Values estimated by a neural network for real and hypothetical materials:

[ML-DFT-PBEsol] Ba2Ag2Au3 (Cmcm): shear modulus = 19 GPa
[ML-DFT (r2SCAN)] orthorhombic Mg14GaSn13Ir9 (Pmm2, #25): shear modulus = 42 GPa
[ML-DFT-PBEsol] SbW6S8 (P1): shear modulus = 39 GPa
[ML-r2SCAN+rVV10] CsLi2SbS4 (I-42m): shear modulus = 13 GPa
[ML-r2SCAN+U+rVV10] CoMnWO6 (P-31c): shear modulus = 79 GPa
[ML-DFT (r2SCAN)] monoclinic Y10Zr2Ti2Te8O15 (P21/m, #11): shear modulus = 40 GPa
[ML-r2SCAN+rVV10] tetragonal Hf2Ge2SbTe (P4/nmm, #129): shear modulus = 61 GPa
[ML-DFT (r2SCAN)] hexagonal La3PtZn2Sn3 (P-62m, #189): shear modulus = 36 GPa
[ML-DFT (r2SCAN)] orthorhombic AgAuZn3 (Cmcm, #63): shear modulus = 29 GPa
[ML-DFT (r2SCAN)] LaPtGe3 (P21/c): shear modulus = 47 GPa
[ML-DFT (r2SCAN)] orthorhombic Sc3HfS6 (Pnnm, #58): shear modulus = 52 GPa
[ML-r2SCAN+rVV10] triclinic C5H5OCl3 (P-1, #2): shear modulus = 6 GPa